Calculated results with some random noise added

quartz (SiO2) (P3221), B on Si's site next to interstitial Li by approximate HSE06 => binding energy (positive if they attract) (B_Si(-1) + Li_i(+1) → B_Si–Li_i(0)) 1.36 eV
SrTiO3, interstitially diffusing Cl in the +1 charge state, tetragonal by approximate HSE06 => migration barrier (in all three dimensions) 1.8 eV